Estimates for ideal, clean interfaces

We ran ML-r2SCAN+rVV10 on P21/m MoTe2(001) on C2/c GdNbO4(010) (remark: this method failed a lab check: work of separation) and found that its work of separation per unit area is 0.2 J/m².